According to ML-DFT-r2SCAN, WSn5 (space group P6322) has a vibrational free energy at 298 K of -55 meV/atom. According to ML-DFT-r2SCAN, GeSi6N4 (space group P2_1, no. 4) has a vibrational free energy at 298 K of 70 meV/atom. At the ML-DFT-r2SCAN level, AlTe (space group Fm-3m, no. 225) shows a vibrational free energy at 298 K of -40 meV/atom. According to ML-DFT-r2SCAN, RbICl4 (space group Immm) has a vibrational free energy at 298 K of -56 meV/atom. At the ML-DFT-r2SCAN level, YCdB5O10 (space group P2_1/c, no. 14) shows a vibrational free energy at 298 K of 97 meV/atom. According to ML-DFT-r2SCAN, SrZnPdF6 (space group P312) has a vibrational free energy at 298 K of 0 meV/atom. At the ML-DFT-r2SCAN level, TiNb2 (space group Fd-3m, no. 227) shows a vibrational free energy at 298 K of -26 meV/atom. At the ML-DFT-r2SCAN level, Ba2Sr3ScBiMoO12 (space group P-4m2, no. 115) shows a vibrational free energy at 298 K of 15 meV/atom. At the ML-DFT-r2SCAN level, Cu2ZnAuPdS3 (space group P2/m, no. 10) shows a vibrational free energy at 298 K of -27 meV/atom. At the ML-DFT-r2SCAN level, Si3N4 (space group P6_3/m, no. 176) shows a vibrational free energy at 298 K of 108 meV/atom. At the ML-r2SCAN+U level, Ba2CrO3F (space group P4/nmm) shows a vibrational free energy at 298 K of 10 meV/atom. At the ML-DFT-r2SCAN level, SiF (space group R-3m) shows a vibrational free energy at 298 K of 27 meV/atom. According to ML-r2SCAN+rVV10, RbYSe2 (space group R-3m, no. 166) has a vibrational free energy at 298 K of -46 meV/atom. At the ML-DFT-r2SCAN level, Sn2CoCr3S8 (space group R-3m) shows a vibrational free energy at 298 K of 1 meV/atom. According to ML-DFT-r2SCAN, BiCdB5O10 (space group P2_1/c, no. 14) has a vibrational free energy at 298 K of 91 meV/atom. At the ML-DFT-r2SCAN level, NaErGe (space group P-62m, no. 189) shows a vibrational free energy at 298 K of -38 meV/atom.